Learned estimates of DFT results for possibly hypothetical materials (not calculations):

We ran ML-r2SCAN with hybrid band edges on the a-DyTaO4/InP heterojunction (remark: a learned potential made the glass; this method failed a lab check; 4f levels left out) and found that its electron barrier is 2.30 eV. When Ni4GaSn (Pmc2_1, orthorhombic) is calculated with ML-DFT (r2SCAN), the plasma frequency is 3.09 eV. When a Mn atom occupying a Cu lattice site in BaCuSF (P4/nmm, tetragonal) is calculated with ML-r2SCAN with HSE06 band edges (remark: further charges may be stable), the transition level above valence band (+1/0) is 2.22 eV. We ran ML-DFT (r2SCAN) on amorphous Si20C64H16 (at.%, 1.862 g/cc) (remark: a learned potential made the glass) and found that its static dielectric constant is 9.5. When V42Fe3Ge4Ru3W2 (P4/mmm, tetragonal) is calculated with ML-DFT (r2SCAN), the predicted band gap is 0.00 eV. When the (110) surface of Ir6RhZn (Fm-3m) is calculated with ML-DFT (r2SCAN), the work function is 4.92 eV. We ran ML-HSE06 + spin-orbit coupling on In0.0625Al0.9375As0.5625P0.4375/Si0.625Ge0.375 on GaAs(001) (remark: this method failed a lab check) and found that its electron barrier from the first layer into the second is -0.19 eV. We ran ML-HSE06 + spin-orbit coupling on InP/In0.5Al0.125Ga0.375As on InP(001) (remark: this method failed a lab check) and found that its hole barrier from the first layer into the second is -0.38 eV. We ran ML-r2SCAN+rVV10 on Zn3BeTe4 (P-43m, cubic) and found that its mean lattice thermal conductivity with one isotope of each element at 300 K by the Boltzmann equation in r2SCAN is 17.0 W/(m K). We ran ML-r2SCAN+rVV10 on CsGeTcN4 (R-3m, rhombohedral) and found that its bulk modulus is 45.7 GPa. When amorphous 35ZnO·33.9TeO2·13P2O5·18.1MgO is calculated with ML-r2SCAN+rVV10 (remark: a learned potential made the glass), the formation energy is -1.92 eV/atom. When AuRh2Sn2 (P-3m1, trigonal) is calculated with ML-optB86b-vdW, the energy of formation is -0.29 eV per atom. We ran ML-r2SCAN with HSE06's shift on amorphous Al0.49P0.31Si0.2O1.413N0.331 (remark: a learned potential made the glass; this method failed a lab check) and found that its predicted Tauc gap is 5.88 eV. We ran ML-DFT (r2SCAN) on a Ti5GeSi2(010) slab (Cmcm, orthorhombic) and found that its work function is 3.94 eV. When a film of cubic ZrN(100) on trigonal Ag2BaS2(10-11) is calculated with ML-r2SCAN+rVV10 (remark: this method failed a lab check), the work of separation is 0.98 J/m². When amorphous Ge24Si13Te48Se15 is calculated with ML-r2SCAN+D3 (remark: a learned potential made the glass), the predicted gap without tail states is 1.15 eV.